A fitted model's guesses for known or invented materials (not simulated directly)

amorphous Si36Y34Mg23Al7 oxynitride with 31% N / ML-DFT-HSE06 (remark: a learned potential made the glass) / predicted band gap E_g including band-tail states: 4.12 eV
Ge18Se27Si20Te35 glass / ML-DFT-HSE06 (remark: a learned potential made the glass) / predicted energy gap excluding band tails: 1.81 eV